Values estimated by a neural network for materials that may not exist.

* Ba9SnO10 (P21, No. 4): ML-HSE06 high-frequency dielectric constant ε_∞ 3.94
* CaLaAgSe3 (P21/m): ML-HSE06 high-frequency dielectric constant ε_∞ 6.54
* AsO (arsenic monoxide) (P21/c, No. 14): ML-r2SCAN clamped-ion permittivity ε_∞ computed with the r2SCAN functional 4.54
* ZrHf2O6 (C2/m): ML-HSE06 high-frequency dielectric constant ε_∞ 3.95
* Cs10In3Ag2As6P (Amm2, No. 38): ML-r2SCAN and r2SCAN+rVV10 high-frequency dielectric constant ε_∞ 6.28
* NaFe(C2O4)2·2H2O (C2/m): ML-r2SCAN+U and HSE06 high-frequency dielectric constant ε_∞ 2.56
* Mn3SnSbO8 (P-1, No. 2): ML-HSE06 high-frequency dielectric constant ε_∞ 4.08
* CaGa2(As2O7)2 (P-1, No. 2): ML-HSE06 high-frequency dielectric constant ε_∞ 3.03
* BaSn2O3 (Cmcm, No. 63): ML-HSE06 high-frequency dielectric constant ε_∞ 5.24
* Sr2ZnSiS5 (P21/c, No. 14): ML-r2SCAN and r2SCAN+rVV10 high-frequency dielectric constant ε_∞ 4.68
* MgSb2W2Se6S2 (C2): ML-r2SCAN and r2SCAN+rVV10 high-frequency dielectric constant ε_∞ 11.4
* GeBrCl (R3m, No. 160): ML-HSE06 high-frequency dielectric constant ε_∞ 4.62